Neural-network predictions for real and hypothetical materials (not simulated directly)

ML-r²SCAN+rVV10 run on amorphous Sn78Ge14Zn8 oxide (remark: a learned potential made the glass) finished: Young's modulus of elasticity = 118 GPa
ML-HSE06 hybrid DFT run on cubic Pb₁₁P₄ (F4̄3m, No. 216) finished: predicted band gap Eg = 0.00 eV
ML-r2SCAN meta-GGA run on triclinic RbBiW₂O₈ (P1̄, No. 2) finished: modulus of elasticity in shear = 28.5 GPa
ML-r²SCAN+rVV10 run on triclinic C₁₄H₁₈Br₄O₃ (P1̄, No. 2) finished: heat of formation = -0.19 eV atom⁻¹